Predictions of a model fitted to DFT for known or invented materials (not simulated directly).

When Si22Ta9Ag45S24 glass is calculated with ML-r2SCAN (remark: a learned potential made the glass), the low-frequency dielectric constant is 18.
When ScCu5Al7 (Imm2) is calculated with ML-r2SCAN, the plasma frequency is 4.5 eV.